At the ML-r2SCAN, against HSE06's band edges level, titanium substituting for tin in orthorhombic tin dioxide (SnO₂) in Pnma shows a min(ET − EV, EC − ET) for the deepest defect level of 0.6 eV. According to ML-r2SCAN meta-GGA, orthorhombic TbSnFe₁₁ in Imm2 (remark: 4f moments left out) has a maximum atomic magnetic moment μ_max of 2.9 μ_B. At the ML-r2SCAN+rVV10 level, a film of Mo(110) on MgAl₂O₄(001) shows an interfacial distance of 2.3 Å. According to ML-HSE06 hybrid DFT, monoclinic Ba₂Ti₂GeSiO₁₀ in C2 has a crystal density of 4.9 g/cm^3. According to ML-r2SCAN meta-GGA, cubic YNd₃ in Pm3̄m has a crystal density of 6.1 g/cm^3. At the ML-r2SCAN meta-GGA level, rhombohedral Al₂Zr₂Ir₁₅ in R3̄m shows a volume scaling exponent of the magnetic moment of 5.7. According to ML-r2SCAN meta-GGA, monoclinic Cu₆CaMg₂ in C2/m has a bare Drude plasma energy of 6.4 eV. According to ML-r2SCAN shifted to the HSE06 gap, monoclinic LiMg₃VO₅ in Cm has a predicted offset of the absorption onset above the band gap of 0.16 eV. According to ML-r2SCAN meta-GGA, orthorhombic Ba₃ScIn₂AgSb₂Pd₉ in Cmmm has a spectral width of the indefinite-permittivity range of 0.00 eV. At the ML-GW (G0W0@r2SCAN) level, monoclinic CaSc₄O₉ in P2/c shows a predicted minimum direct band gap with spin-orbit coupling of 6.1 eV. According to ML-r2SCAN+rVV10, orthorhombic MgSnAsP in Pna2₁ has an E(VB) − E(VB−1) of 0.01 eV. According to ML-r2SCAN+rVV10, Sr2FeGe in R3m has a bulk resistivity times mean free path along the axis where the product is largest of 123 ×10⁻¹⁶ Ω m². At the ML-r2SCAN meta-GGA level, Nd2EuAgGeB5 in Pnma shows a crystal density of 7.3 g/cm^3. At the ML-r2SCAN meta-GGA level, hexagonal CeZr₆Sb₂N₃ in P6₃/mmc shows a spectral width of the indefinite-permittivity range of 0.00 eV. At the ML-HSE06 hybrid DFT level, Ti on Te's site in Ga2TeSe2 in I41md (remark: further charges may be stable) shows an Ec − ε(+/0) of 1.6 eV. According to ML-r2SCAN meta-GGA, tetragonal YIr₂B₂ in I4/mmm has a smallest intraband plasma frequency of 4.6 eV.